These calculated values have been blurred a little, so none is exact.

Applied to a substitutional N impurity at the O site paired with an interstitial H atom in monoclinic zirconium oxide, approximate HSE06 gives the metastable E(+2/+1) - E_VBM as 2.30 eV.
Note on Ga on Ti's site next to Ga on Ti's site in rutile TiO2 (P42/mnm) (remark: sensitive to the host's soft mode; Ga_Ti–Ga_Ti can rearrange into a lower defect): metastable E(-1/-2) - E_VBM with approximate HSE06 is about 0.1 eV.
Result for a substitutional Ga impurity at the Cd site paired with a substitutional Ga impurity at the Cd site in cadmium(II) telluride, approximate HSE06 level, metastable E(+2/+1) - E_VBM: 0.91 eV.
Approximate HSE06 metastable E(+2/+1) - E_VBM for a substitutional Nb impurity at the Ti site paired with an O-site vacancy in rutile titania (remark: sensitive to the host's soft mode): 2.60 eV.
Applied to a substitutional N impurity at the O site paired with an In-site vacancy in bixbyite indium sesquioxide (Ia3̄, No. 206), approximate HSE06 gives the metastable E(+4/+3) - E_VBM as 1.9 eV.
For the metastable E(-3/-4) - E_VBM of a substitutional Hf impurity at the Si site paired with a Si-site vacancy in β-trisilicon tetranitride (P6₃/m, No. 176) (remark: Hf_Si–v_Si(-4) may not be converged; Hf_Si–v_Si can rearrange into a lower defect), approximate r2SCAN yields about 2.30 eV.
Q: What is the approximate r2SCAN metastable E(-1/-2) - E_VBM for P on Ge's site next to a vacancy of Ge in alpha-quartz GeO2 (P3121) (remark: P_Ge–v_Ge can rearrange into a lower defect)? A: 3.90 eV.
For a substitutional Ba impurity at the Hf site paired with a substitutional S impurity at the O site in monoclinic hafnium dioxide (P2₁/c, No. 14), the metastable E(+3/+2) - E_VBM expected from approximate HSE06 is 0.80 eV.
Method: approximate HSE06; property: metastable E(+1/0) - E_VBM; structure: a substitutional Ti impurity at the Hf site paired with a Si-site vacancy in zircon-type hafnium orthosilicate (remark: the host may rearrange around Ti_Hf–v_Si(+1); a lower state of Ti_Hf–v_Si(+1) may be missing; Ti_Hf–v_Si(0) can rearrange into a lower defect; the host may rearrange around Ti_Hf–v_Si(0); Ti_Hf–v_Si can rearrange into a lower defect); value: 2.81 eV.
The approximate HSE06 number for the metastable E(+3/+2) - E_VBM of a substitutional Ge impurity at the Si site paired with a N-site vacancy in β-trisilicon tetranitride (P6₃/m, No. 176) is about 0.56 eV.
If approximate HSE06 is used for a substitutional N impurity at the O site paired with an interstitial F atom in bixbyite indium sesquioxide (Ia3̄, No. 206) (remark: N_O–F_i(+1) can rearrange into a lower defect; the host may rearrange around N_O–F_i(+1); N_O–F_i(+2) may not be converged; N_O–F_i can rearrange into a lower defect), the resulting metastable E(+2/+1) - E_VBM is 1.39 eV.
For reference, the approximate r2SCAN metastable E(-2/-3) - E_VBM for a substitutional Si impurity at the Zr site paired with a substitutional Y impurity at the Zr site in monoclinic zirconium oxide (remark: some electrons of Si_Zr–Y_Zr(-3) may be the host's own) is 4.0 eV.
At the approximate r2SCAN level, the metastable E(-1/-2) - E_VBM for a substitutional Al impurity at the Zr site paired with a substitutional Y impurity at the Zr site in monoclinic zirconium oxide is 0.78 eV.
As for a substitutional Cu impurity at the Zn site paired with a substitutional N impurity at the O site in zinc(II) oxide, the metastable E(+1/0) - E_VBM with approximate HSE06 comes out at 0.7 eV.
Density functional theory with approximate HSE06 puts the metastable E(-1/-2) - E_VBM for a substitutional Ba impurity at the Hf site paired with a substitutional Mg impurity at the Hf site in monoclinic hafnium dioxide (remark: the host may rearrange around Ba_Hf–Mg_Hf(-2)) at 1.34 eV.
At the approximate r2SCAN level, the metastable E(+1/0) - E_VBM for antisite Si on the N sublattice paired with antisite Si on the N sublattice in beta-trisilicon tetranitride is about 0.50 eV.
Within approximate HSE06, the metastable acceptor ionization energy (0/-1) for a substitutional C impurity at the B site paired with a N-site vacancy in hexagonal boron nitride (remark: C_B–v_N can rearrange into a lower defect) comes to 4.4 eV.
At the approximate HSE06 level, the metastable acceptor ionization energy (0/-1) for a substitutional B impurity at the Al site paired with an interstitial H atom in aluminium nitride is about 3.66 eV.
